README: all listed values are machine-learned estimates of what the stated method would give and should not be cited as calculations or measurements. Some random noise has been added.

Here the pair dissociation energy (energy needed to split the neutral pair into isolated neutral defects) for Ru occupying one Si site adjacent to Ru on the Si sublattice in SiGe, ordered as zinc blende (the real alloy is random) is given by ML-predicted HSE06 as 0.2 eV.
ML-predicted HSE06 predicts the binding energy (neutral pair relative to its separate neutral parts, positive if bound) for the nearest-neighbour pair of the Fe_i defect and Cu at a site normally held by Si in silicon to be 2.04 eV.
Applied to the Cd_Si substitutional defect next to Pd occupying one Si site in Si, ML-predicted HSE06 gives the pair binding energy (neutral charge states, negative if unbound) as 0.85 eV.
Our ML-predicted HSE06 estimate of the defect-defect binding energy for vanadium at a site normally held by Ge directly beside an extra Cr atom between lattice sites in Ge (Fd-3m) (remark: all defects neutral) is 2.0 eV.
The table lists the ML-predicted HSE06 pair binding energy (energy of the isolated neutral defects minus that of the neutral pair) for B at an interstitial site and one Ag atom in place of a host Si atom on neighbouring sites in SiGe, ordered as zinc blende (the real alloy is random) as 2.4 eV.
The table lists the ML-predicted HSE06 total cluster binding energy for the vacancy-dopant cluster S2Zn2V in Ge (remark: all defects neutral) as 6.3 eV.
The neutral-pair binding energy (positive when the pair is more stable than its separate neutral parts) that ML-predicted HSE06 assigns to the Ru interstitial and Ta at an interstitial site in adjacent positions in the Ge (Fd-3m) lattice is 1.8 eV.
Turning to the vacancy-centred GeIn3V cluster in Si, the ML-predicted HSE06 total binding energy (energy released on assembling the neutral cluster from isolated neutral defects) amounts to about 5.19 eV.
For an extra Mo atom between lattice sites attached to a dopant-vacancy complex of composition P2V in Si, the capture energy (drop in energy on adding one neutral interstitial to the neutral cluster) expected from ML-predicted HSE06 is 2.7 eV.
The ML-predicted HSE06 number for the pairwise binding energy of the V_Ge defect paired with Pd occupying one Ge site at nearest-neighbour distance in germanium (remark: all defects neutral) is 2.0 eV.
At the ML-predicted HSE06 level, the neutral-state binding energy for the In-on-Ge substitution immediately neighbouring the Hf-on-Si substitution in SiGe, ordered as zinc blende (the real alloy is random) is 0.0 eV.
This section concerns Cr occupying one Ge site and S occupying one Ge site side by side in SiGe, ordered as zinc blende (the real alloy is random), whose pair binding strength (energy by which the neutral pair lies below its separate neutral constituents) in ML-predicted HSE06 is about 1.55 eV.
System: a single Ti interstitial added to a dopant-vacancy complex of composition Al2V in silicon (remark: all defects neutral); functional: ML-predicted HSE06; interstitial-to-cluster binding energy: 1.98 eV.
